Machine-learning estimates, not calculations

Compound & Functional & Remark & Work of separation (WoS) [J m-2] \\
\hline
ScPdSb(100) (F4̄3m) on SrS(100) (Fm3̄m) & ML-estimated r²SCAN+rVV10 & - & 1.2 \\
ZrMo₂(111) (Fd3̄m) on HfIr₃(100) (Pm3̄m) & ML-estimated r²SCAN+rVV10 & - & 6.26 \\
W(110) (Im3̄m) on Ni(111) (Fm3̄m) & ML-estimated r²SCAN+rVV10 & - & 5.57 \\
P6/mmm LaGa2(10-12) on Pm-3m BaZrO3(100) & ML-estimated r²SCAN+rVV10 & this method failed a lab check: work of separation & 1.82 \\